CuIrTe<sub>4</sub> (No. 14) by ML-r²SCAN+rVV10 → plasma frequency 1.97 eV
Y<sub>4</sub>Rh<sub>7</sub>Ge<sub>6</sub> (No. 229) by ML-r2SCAN → plasma frequency 2.75 eV
Ba<sub>2</sub>CuGeSi<sub>2</sub> (No. 69) by ML-r2SCAN → plasma frequency 1.20 eV
MgPd<sub>2</sub>Ag<sub>6</sub> (No. 12) by ML-r2SCAN → plasma energy ħω_p (r2SCAN) 6.81 eV
Sr2LiSnAs (Pm) by ML-r2SCAN → plasma frequency 1.10 eV
SrMg<sub>2</sub>Ru (No. 188) by ML-r2SCAN → plasma frequency 3.24 eV
TaWPt (I4mm) by ML-r2SCAN → plasma frequency 5.01 eV
ScCoGa<sub>5</sub> (No. 123) by ML-r2SCAN → plasma frequency 4.88 eV
FeNi<sub>2</sub>Pt<sub>8</sub> (No. 12) by ML-r2SCAN → plasma frequency 3.91 eV
La2Ni3Si4 (P21/c) by ML-r2SCAN → plasma frequency 2.57 eV
RuNiSb<sub>4</sub> (No. 10) by ML-r2SCAN → plasma frequency 3.06 eV
CsCuCrTe2Se (P21/m) by ML-r²SCAN+rVV10 → plasma frequency 2.12 eV
Hf<sub>19</sub>VIn<sub>6</sub>GeN<sub>7</sub> (No. 91) by ML-r2SCAN → plasma frequency 1.90 eV
TbRh2SnP (P4/nmm) by ML-r2SCAN → plasma frequency 3.81 eV
YRh<sub>2</sub>GeSi (No. 148) by ML-r2SCAN → plasma frequency 3.56 eV
Nb<sub>2</sub>IrB<sub>6</sub> (No. 191) by ML-r²SCAN+rVV10, from the Fermi surface → average plasma frequency 5.93 eV